Properties predicted by machine learning for possibly hypothetical materials (not simulated directly):

compound & space group & system & functional & workfunction [eV] \\
\hline
Pt4CdIn2 & C2/m & (10-1) surface & ML-r2SCAN & 4.49 \\